A fitted model's guesses (not simulated directly)

Na4PdPtTe4 (space group C2/m, No. 12) by ML-r2SCAN+rVV10 -> estimated direct gap E_g,dir with spin-orbit coupling included 0.60 eV
Rb2CaMg2Te4 (space group P-1) by ML-HSE06 -> estimated direct gap E_g,dir with spin-orbit coupling included 2.89 eV